Approximate values: calculated results with some random noise added.

Within approximate r²SCAN, the shift of the band offsets (In0.5Al0.5As less InP) for Al- or In-site B at the In<sub>0.5</sub>Al<sub>0.5</sub>As-on-InP(001) interface (sheet concentration of 1.43×10¹⁴ atoms/cm²) comes to 0.01 eV.
Modelling Ga- or In-site Al at the In<sub>0.25</sub>Ga<sub>0.75</sub>N-on-GaN(0001) interface (sheet concentration of 2.85×10¹⁴ atoms/cm²) with approximate HSE06, one finds that the shift of the band offsets (In0.25Ga0.75N less GaN) is 0.05 eV.
Estimated shift of the band offsets (In0.25Ga0.75As less GaAs) for P in place of As at the interface of In0.25Ga0.75As on GaAs(001) (1.56×10¹⁴ per cm²) (approximate HSE06): about 0.0 eV.
Evaluating the shift of the band offsets (InAs less GaSb) for P in place of Sb at the interface of InAs on GaSb(001) (0.66×10¹⁴ per cm²) with approximate r²SCAN gives about 0.03 eV.
[approximate r²SCAN] The shift of the band offsets (Al0.5Ga0.5As less GaAs) for Al- or Ga-site B at the Al<sub>0.5</sub>Ga<sub>0.5</sub>As-on-GaAs(001) interface (sheet concentration of 0.78×10¹⁴ atoms/cm²) is about 0.00 eV.
The predicted shift of the band offsets (In0.5Ga0.5As less InP) for Sc in place of Ga or In at the interface of In0.5Ga0.5As on InP(001) (1.43×10¹⁴ per cm²), using approximate r²SCAN, is about 0.0 eV.
For the O interstitial at the interface between GaAs and the Ge(001) substrate (sheet concentration of 0.78×10¹⁴ atoms/cm²) (remark: a nearly equal site gives another shift), the shift of the band offsets (GaAs less Ge) at the approximate r²SCAN level of theory is about 0.03 eV.
Next is Sn substituting for Ge or Si at the Si/Si<sub>0.75</sub>Ge<sub>0.25</sub>(001) interface (sheet concentration of 0.41×10¹⁴ atoms/cm²) (remark: the alloy is an ordered stand-in), where approximate r²SCAN puts the shift of the band offsets (Si less Si0.75Ge0.25) at about 0.00 eV.
Note that the approximate HSE06 shift of the band offsets (In0.5Ga0.5P less GaAs) for Bi in place of As or P at the interface of In0.5Ga0.5P on GaAs(001) (1.56×10¹⁴ per cm²) is 0.0 eV.
If approximate HSE06 is used for Si<sub>0.5</sub>Ge<sub>0.5</sub> on Ge(001) with a substitutional Pb impurity (Ge or Si site) at the interface (sheet concentration of 1.55×10¹⁴ atoms/cm²) (remark: the alloy is an ordered stand-in), the resulting shift of the band offsets (Si0.5Ge0.5 less Ge) is 0.0 eV.
In approximate HSE06, the shift of the band offsets (InAs less GaSb) associated with Bi incorporated on the Sb sublattice at the InAs-on-GaSb(001) interface (sheet concentration of 1.33×10¹⁴ atoms/cm²) is about 0.0 eV.
In approximate HSE06, the shift of the band offsets (In0.5Ga0.5As less InP) associated with Ga- or In-site Sc at the In<sub>0.5</sub>Ga<sub>0.5</sub>As-on-InP(001) interface (sheet concentration of 1.43×10¹⁴ atoms/cm²) is about -0.02 eV.
With approximate r²SCAN, the shift of the band offsets (In0.5Al0.5P less In0.5Ga0.5P) for Sb incorporated on the P sublattice at the In<sub>0.5</sub>Al<sub>0.5</sub>P-on-In<sub>0.5</sub>Ga<sub>0.5</sub>P(001) interface (sheet concentration of 1.55×10¹⁴ atoms/cm²) is -0.02 eV.
When Sn in place of Ge or Si at the interface of Ge on Si(001) (1.69×10¹⁴ per cm²) is treated with approximate HSE06, the shift of the band offsets (Ge less Si) is -0.01 eV.
For InAs on GaSb(001) with Cl incorporated interstitially at the interface (sheet concentration of 1.33×10¹⁴ atoms/cm²), the shift of the band offsets (InAs less GaSb) expected from approximate r²SCAN is about 0.15 eV.
According to approximate r²SCAN, the shift of the band offsets (In0.5Al0.5P less In0.5Ga0.5P) for B_Al, B_Ga or B_In at the In<sub>0.5</sub>Al<sub>0.5</sub>P/In<sub>0.5</sub>Ga<sub>0.5</sub>P(001) interface (sheet concentration of 1.55×10¹⁴ atoms/cm²) equals 0.01 eV.
We consider As- or P-site Bi at the In<sub>0.5</sub>Ga<sub>0.5</sub>As-on-InP(001) interface (sheet concentration of 0.72×10¹⁴ atoms/cm²), for which the approximate r²SCAN shift of the band offsets (In0.5Ga0.5As less InP) is about -0.01 eV.
The approximate r²SCAN shift of the band offsets (Ge less Si) for C substituting for Ge or Si at the Ge/Si(110) heterointerface (sheet concentration of 0.8×10¹⁴ atoms/cm²) is about 0.0 eV.
